Machine-learning estimates (not calculations):

crystal & functional & valence offset (film less substrate) [eV] \\
\hline
BaSnF6(01-12) covered by LiC(011) & ML-r2SCAN+rVV10 with HSE06 band edges & 4.55 \\
film of orthorhombic ZnGeN$_{2}$(010) on orthorhombic PtF$_{4}$(110) & ML-r2SCAN+rVV10 with HSE06 band edges & 0.54 \\
film of orthorhombic ZnSiN$_{2}$(010) on MoSi2-type OsAl$_{2}$(001) & ML-r2SCAN+rVV10 with HSE06 band edges & -2.19 \\
film of hexagonal BaAgSb(0001) on monoclinic LaNbO$_{4}$(110) & ML-r2SCAN+rVV10 with HSE06 band edges & 4.50 \\